# Properties predicted by machine learning for real and hypothetical materials (not first-principles results)

When ScAs2Mg6 (P-62c, No. 190) is calculated with ML-r²SCAN, the elastic constant (C44) is 32 GPa. When NiNS3 (C2/m, No. 12) is calculated with ML-r2SCAN+rVV10, the elastic constant (C44) is 5 GPa. We ran ML-r²SCAN on Mg11Cu3Ni6Rh4 (P2/c) and found that its elastic constant (C44) is 62 GPa. When CaAlV(As2O7)2 (P1, No. 1) is calculated with ML-r2SCAN+U, the elastic constant (C44) is 43 GPa. We ran ML-r²SCAN on Sr2Ir4AgGe3 (P-4m2) and found that its elastic constant (C44) is 49 GPa. We ran ML-r²SCAN on ZnMnSeS (R3m, No. 160) and found that its elastic constant (C44) is 22 GPa. When AgAs2YS5 (P1, No. 1) is calculated with ML-r²SCAN, the elastic constant (C44) is 14 GPa. We ran ML-r²SCAN on PtCoRhZn (F-43m, No. 216) and found that its elastic constant (C44) is 119 GPa. We ran ML-r²SCAN on La4NiIrW6 (R-3m, No. 166) and found that its elastic constant (C44) is 34 GPa. We ran ML-r2SCAN+rVV10 on Sc3AsSe6 (F222, No. 22) and found that its elastic constant (C44) is 22 GPa. We ran ML-r2SCAN+rVV10 on CdLaAgSe2S (Cmcm, No. 63) and found that its elastic constant (C44) is 18 GPa. We ran ML-r²SCAN on Sc2MoRh2Pd3 (Amm2, No. 38) and found that its elastic constant (C44) is 66 GPa. When La2MgFeO6 (P-1, No. 2) is calculated with ML-r2SCAN+U, the elastic constant (C44) is 77 GPa. We ran ML-r²SCAN on Sr2Pd4As3 (I-4m2, No. 119) and found that its elastic constant (C44) is 34 GPa. When BeCa2WN4 (Pmn2_1, No. 31) is calculated with ML-r²SCAN, the elastic constant (C44) is 45 GPa. When BaAu3As (P-43m) is calculated with ML-r²SCAN, the elastic constant (C44) is 16 GPa. When TbAs4 (P4/mbm) is calculated with ML-r²SCAN, the elastic constant (C44) is 24 GPa. We ran ML-r²SCAN on MnAl2Ge2 (C2/m) and found that its elastic constant (C44) is 41 GPa. When Be3(PO4)2 (C2/c, No. 15) is calculated with ML-r²SCAN, the elastic constant (C44) is 73 GPa. When Cu2AsRhAu2F9 (Pm) is calculated with ML-r2SCAN+rVV10, the elastic constant (C44) is 10 GPa. We ran ML-r²SCAN on Sb6GaO12 (R-3, No. 148) and found that its elastic constant (C44) is 31 GPa. When Sr2AgMg (Amm2, No. 38) is calculated with ML-r²SCAN, the elastic constant (C44) is 11 GPa. We ran ML-r²SCAN on Sc3PtRu2 (Cmmm, No. 65) and found that its elastic constant (C44) is 65 GPa. We ran ML-r2SCAN+rVV10 on Ca3SnTe4 (C2/c) and found that its elastic constant (C44) is 29 GPa.